Estimated by a model fitted to DFT

Task: estimate the surrogate hybrid DFT (HSE06) result for a Cu–La defect pair (Cuᵢ–La(C)) in diamond (carbon) (remark: shallow levels aren't counted).
Answer: (0/−1) acceptor level above the valence band 4.79 eV

Task: estimate the surrogate hybrid DFT (HSE06) result for a N–Fe defect pair (N(O)–Fe(Zr)) in monoclinic zirconia [P2₁/c] (remark: shallow levels aren't counted).
Answer: (−2/−3) triple acceptor level above the valence band 3.75 eV

Task: estimate the estimated hybrid DFT (HSE06) result for an O–As defect pair (Oᵢ–As(N)) in wurtzite gallium nitride.
Answer: Eb (neutral pair from neutral constituents, energy cost of separating the pair) 0.08 eV

Task: estimate the ML-predicted hybrid DFT (HSE06) result for a Si–Cl defect pair (Si(Ga)–Cl(As)) in zinc-blende gallium arsenide [F4̄3m].
Answer: Eb (Fermi energy at the conduction band edge, energy cost of separating the pair) 0.59 eV

Task: estimate the ML-estimated DFT (r2SCAN) result for Cd migration by the interstitial mechanism in Al2O3 [C2/m] (θ-phase, charge 0).
Answer: migration barrier 0.6 eV

Q: What does ML-predicted hybrid DFT (HSE06) give for Ag on Zn's site next to Ga on O's site in wurtzite ZnO [P63mc]?
A: The Eb (Ag(Zn)⁻¹ + Ga(O)⁺³ -> (Ag(Zn)–Ga(O))⁺², energy cost of separating the pair) is 2.59 eV.

Task: estimate the ML-hybrid DFT (HSE06) result for a F–S defect pair (Fᵢ–S(Si)) in zinc-blende Si₀.₅Ge₀.₅ [F4̄3m] (an ordered alloy) (remark: shallow levels aren't counted).
Answer: (+1/0) donor level above the valence band 0.82 eV

Task: estimate the surrogate hybrid DFT (HSE06) result for a Sn–Cd defect pair (Sn(Hf)–Cd(Hf)) in m-hafnium oxide.
Answer: Eb (Cd(Hf)⁻² + Sn(Hf)⁰ -> (Cd(Hf)–Sn(Hf))⁻², energy cost of separating the pair) 0.12 eV

Q: What does ML-hybrid DFT (HSE06) give for a H–W defect pair (Hᵢ–W(Ti)) in anatase titanium dioxide?
A: The Eb (W(Ti)⁰ + Hᵢ⁺¹ -> (W(Ti)–Hᵢ)⁺¹, energy cost of separating the pair) is 0.06 eV.

Task: estimate the ML-hybrid DFT (HSE06) result for a H–W defect pair (Hᵢ–W(B)) in zinc-blende boron nitride (remark: shallow levels aren't counted).
Answer: (+2/+1) double donor level above the valence band 2.57 eV

Task: estimate the ML-predicted hybrid DFT (HSE06) result for a Mg–Mg defect pair (Mg(Sn)–Mg(Sn)) in cassiterite (tin dioxide) (remark: shallow levels aren't counted).
Answer: (−3/−4) transition level below the conduction band 0.18 eV

Q: What does ML-estimated hybrid DFT (HSE06) give for a Be–As defect pair (Be(Si)–As(Si)) in diamond cubic silicon [Fd3̄m]?
A: The Eb (neutral pair from neutral constituents, energy cost of separating the pair) is 2.27 eV.

Q: What does ML-predicted hybrid DFT (HSE06) give for vacancy-assisted diffusion of substitutional Lu on Zn sites in zinc-blende ZnTe (q = -1)?
A: The migration barrier is 1.52 eV.

Task: estimate the ML-predicted hybrid DFT (HSE06) result for a Si–Mg defect pair (Si(Hf)–Mg(Zr)) in monoclinic ordered Hf₀.₅Zr₀.₅O₂ [Pc] (an ordered alloy) (remark: shallow levels aren't counted).
Answer: (+1/0) donor level above the valence band 0.87 eV

Task: estimate the ML-predicted hybrid DFT (HSE06) result for Mg on Ga's site next to S on As's site in CuAu-I ordered InGaAs2 [P-4m2] (an ordered alloy).
Answer: Eb (Mg(Ga)⁻¹ + S(As)⁺¹ -> (Mg(Ga)–S(As))⁰, energy cost of separating the pair) 0.73 eV

Task: estimate the ML-predicted hybrid DFT (HSE06) result for a Ni–Fe defect pair (Niᵢ–Fe(Cd)) in cubic cadmium telluride (remark: shallow levels aren't counted).
Answer: (+2/+1) double donor level above the valence band 0.37 eV

Q: What does ML-predicted hybrid DFT (HSE06) give for a Li–Re defect pair (Liᵢ–Re(W)) in 2H-tungsten diselenide?
A: The Eb (Fermi energy at the valence band edge, energy cost of separating the pair) is -0.53 eV.

Q: What does ML-predicted hybrid DFT (HSE06) give for a K–Cd defect pair (K(Ga)–Cd(Ga)) in beta-gallium oxide (remark: shallow levels aren't counted)?
A: The (+1/0) donor level above the valence band is 0.72 eV.

Q: What does ML-predicted hybrid DFT (HSE06) give for an Y–C defect pair (Y(Si)–C(N)) in beta-silicon nitride [P6₃/m]?
A: The Eb (neutral pair from neutral constituents, energy cost of separating the pair) is 1.24 eV.

Task: estimate the ML-DFT (r2SCAN) result for As migration by the interstitial mechanism in SiC [P63mc] (4H, charge +1).
Answer: migration barrier 2.46 eV

Q: What does ML-estimated hybrid DFT (HSE06) give for a F–As defect pair (F(O)–As(Sc)) in C-type scandium oxide (remark: shallow levels aren't counted)?
A: The (−1/−3) transition level below the conduction band is 0.69 eV.

Q: What does estimated hybrid DFT (HSE06) give for Sb on La's site next to Zr on La's site in hexagonal La2O3 [P-3m1]?
A: The Eb (Sb(La)⁻² + Zr(La)⁻¹ -> (Sb(La)–Zr(La))⁻³, energy cost of separating the pair) is 0.43 eV.

Task: estimate the ML-estimated hybrid DFT (HSE06) result for S on N's site next to a vacancy of Si in Si2N2O [Cmc21].
Answer: Eb (S(N)⁺¹ + V(Si)⁻⁴ -> (S(N)–V(Si))⁻³, energy cost of separating the pair) 4.69 eV

Q: What does estimated hybrid DFT (HSE06) give for a C–Zn defect pair (Cᵢ–Zn(Si)) in tetragonal hafnium silicate [I4₁/amd]?
A: The Eb (neutral pair from neutral constituents, energy cost of separating the pair) is 6.24 eV.

Task: estimate the ML-predicted hybrid DFT (HSE06) result for an O–Cl defect pair (O(N)–Cl(N)) in w-aluminum nitride.
Answer: Eb (Cl(N)⁰ + O(N)⁺¹ -> (Cl(N)–O(N))⁺¹, energy cost of separating the pair) 1 eV

Q: What does ML-estimated hybrid DFT (HSE06) give for a vacancy–Ge defect pair (V(O)–Ge(Mg)) in rock-salt magnesium oxide (remark: shallow levels aren't counted)?
A: The (0/−2) transition level above the valence band is 5.66 eV.

Q: What does ML-predicted hybrid DFT (HSE06) give for an interstitial vanadium atom neighboring Mo replacing In in c-indium oxide?
A: The Eb (Mo(In)⁺² + vanadiumᵢ⁺² -> (Mo(In)–vanadiumᵢ)⁺⁴, energy cost of separating the pair) is -1.24 eV.

Task: estimate the estimated hybrid DFT (HSE06) result for a Ti–P defect pair (Ti(Ge)–P(Ge)) in hexagonal germanium dioxide (remark: shallow levels aren't counted).
Answer: (+1/−1) transition level above the valence band 5.07 eV

Task: estimate the ML-estimated hybrid DFT (HSE06) result for a Be–Ca defect pair (Beᵢ–Ca(La)) in rhombohedral lanthanum aluminate [R3̄c] (remark: shallow levels aren't counted).
Answer: (+1/−1) transition level above the valence band 4.96 eV

Q: What does ML-hybrid DFT (HSE06) give for a Si–As defect pair (Si(Y)–As(O)) in cubic yttrium oxide (remark: shallow levels aren't counted)?
A: The (+2/+1) double donor level above the valence band is 2.39 eV.

Task: estimate the ML-hybrid DFT (HSE06) result for a Sb–B defect pair (Sb(Si)–B(Si)) in alpha-quartz silica [P3₂21] (remark: shallow levels aren't counted).
Answer: (+1/0) donor level above the valence band 0.82 eV

Q: What does surrogate hybrid DFT (HSE06) give for a K–Br defect pair (K(Ga)–Br(O)) in monoclinic IGZO [P2/m] (an ordered alloy)?
A: The Eb (Fermi energy at mid-gap, energy cost of separating the pair) is 1.28 eV.